Approximate values: calculated results with some random noise added.

The approximate hybrid DFT (HSE06) functional places the donor ionization energy (+/0) for the Si_C–F_C complex in 4H-carborundum at about 0.68 eV.
The entry for the Si0.75Ge0.25/Si(110) heterojunction with C on an interfacial Ge or Si site (1.19×10¹⁴ per cm²) (remark: the alloy is an ordered stand-in) records the approximate DFT (r2SCAN) solute partitioning energy from silicon into Si0.75Ge0.25 as -0.1 eV.
Next is interstitial Br at the Si/Si0.75Ge0.25(001) interface (1.66×10¹⁴ per cm²) (remark: the alloy is an ordered stand-in), where approximate DFT (r2SCAN) puts the ΔE (interstitial in Si bulk minus main interface site) at about 0.1 eV.
Density functional theory with approximate hybrid DFT (HSE06) puts the (-/3-) level's depth below the conduction band minimum for Cu on Ga's site next to a vacancy of As in zinc-blende GaAs (F-43m) (remark: the host may rearrange around Cu_Ga–v_As(-3)) at 0.16 eV.
For reference, the approximate HSE06 with spin–orbit coupling barrier height for electrons going from the first layer to the second layer for the Al0.875In0.125As–AlSb0.8125As0.1875 heterointerface, strained to InP (001) is about 0.53 eV.
If approximate DFT (r2SCAN) is used for Be on Ga's site next to a vacancy of As in zinc-blende GaAs (F-43m), the resulting (2+/0) level relative to the valence band maximum is -0.4 eV.
Result for a substitutional S impurity (Ge or Si site) at the Ge-on-Si(110) interface (1.59×10¹⁴ per cm²), approximate hybrid DFT (HSE06) level, segregation energy from bulk Si: -0.3 eV.
Approximate DFT (r2SCAN) energy of segregation to the interface from within InP for substitutional C on the As or P site at the In0.5Ga0.5As/InP(001) heterointerface (1.43×10¹⁴ per cm²): -0.15 eV.
The table lists the approximate r²SCAN+rVV10 with HSE06 band edges barrier height for electrons going from the bottom layer to the top layer for a bilayer with magnesium hydroxide on top of ZrSSe (remark: unreliable, as it has next to no gap) as 3.73 eV.
Based on approximate DFT (r2SCAN), the unrelaxed interfacial separation energy per unit area for a crystalline TiZrC2 gate electrode on a-HfO2, with 4.5 interfacial O atoms per nm² (remark: a learned potential made the glass) is estimated at about 4.15 J/m2.
Result for the Mg3NF3(100)/SrTiN2(001) interface, approximate r²SCAN+rVV10 with HSE06 band edges level, barrier height for holes going from the film to the substrate: about -1.04 eV.
Within the approximate r²SCAN+rVV10 with HSE06 band edges approximation, the barrier height for electrons going from the substrate to the film for R3m GeTe(11-20) on I-42d AgInSe2(110) takes the value about 1.19 eV.
Using approximate DFT (r2SCAN), we find that the migration barrier for 3D diffusion for Pd migration by the interstitial mechanism in CaF2 (Fm-3m, fluorite-type, charge +2, unpaired electrons: 2) (remark: r2SCAN's barrier changed by -0.37 eV from the smaller supercell to the larger, so it may not be converged in the cell's size) is about 2.56 eV.
Within the approximate hybrid DFT (HSE06) approximation, the donor ionization energy (+/0) for the Sc_Mg–Al_Mg complex in B1 magnesium monoxide (remark: at or just beyond a band edge in HSE06) takes the value about -0.3 eV.
The table lists the approximate DFT (r2SCAN) Q_d for diffusion of the W_Au-V_Au complex in Au (gold) (Fm-3m, fcc) as about 2.2 eV.
With approximate DFT (r2SCAN), the grain boundary segregation free energy for I in Mo at 600 K is -1.9 eV.
Approximate hybrid DFT (HSE06) E_bind (C_O^{••••} + Sn_Hf^{×} ⇌ (C_O–Sn_Hf)^{••••}, energy released on pairing) for the Sn_Hf–C_O complex in m-hafnium(IV) oxide: 0.51 eV.
